According to ML-r2SCAN with HSE06 band edges, the Pb_i defect in NpTa3Pb12F44 (Cm) (defect formation energy minimized over growth conditions) (remark: further charges may be stable) has a defect formation energy with E_F halfway between the VBM and CBM of 1.2 eV.

At the ML-vdW-DF-cx level, BiZnO2Cl (P4mm) shows an estimated E_g of 1.9 eV.

According to ML-HSE, Cl on O's site in Ga2MoO6 (P42/mnm) (remark: further charges may be stable) has an E(0/+1) - E_VBM of 1.9 eV.

At the ML-r²SCAN level, Ba2Ce2Cd2HgSe3O5 (P-1) (at 300 kelvin) shows a lattice thermal conductivity without isotope scattering of 1.3 W/mK.

According to ML-HSE, NiS2O5 (Pbcn) has a high-frequency relative permittivity of 3.1.

According to ML-r²SCAN, LuB12H12 (C2/c) has a m_h* of 7 m_0.

At the ML-r2SCAN+rVV10 with HSE06 band edges level, Sr2In2O5(100) (Ima2)/C(100) (Fd-3m) shows a valence band lineup (Sr2In2O5 measured from C) of 0.2 eV.

According to ML-r²SCAN, Fe78Ca10B12 metallic glass (remark: a learned potential made the glass; the modulus is about 15% above a fully relaxed glass's) has a modulus of elasticity in tension of 107 GPa.

According to ML-r²SCAN, Ta73W4B23 metallic glass (remark: a learned potential made the glass) has a formation energy E_f of -0.1 eV per atom.

At the ML-HSE06 with spin–orbit coupling level, the InP0.4375As0.5625/In0.4375Al0.1875Ga0.375As0.875Sb0.125 heterojunction (substrate: InAs(110)) (remark: this method failed a lab check) shows a conduction band lineup (In0.4375Al0.1875Ga0.375As0.875Sb0.125 measured from InAs0.5625P0.4375) of 0.0 eV.

At the ML-r2SCAN+rVV10 with HSE06 band edges level, SnSe monolayer contacted by Nb2CS2 (remark: this method failed a lab check) shows an n-SBH of 1.6 eV.

According to ML-r²SCAN, AuAlSe2 (Ibam) (at 300 kelvin) has a lattice thermal conductivity without isotope scattering of 4 W/mK.

At the ML-r²SCAN level, a neutral S vacancy in ZnS (Cmcm) (S-rich) shows an energy of formation of 3.0 eV.

At the ML-r²SCAN level, the (110) surface of NiAl2Se2S2 (Imma) shows a surface energy per unit area of 0.5 J m⁻².

According to ML-r2SCAN+rVV10, GeS monolayer contacted by Au(111) has an unrelaxed separation energy per unit area of 0.8 J m⁻².

At the ML-r²SCAN level, CoPd4Mg5 (P4/mmm) shows a bare plasma frequency ω_pl of 4.9 eV.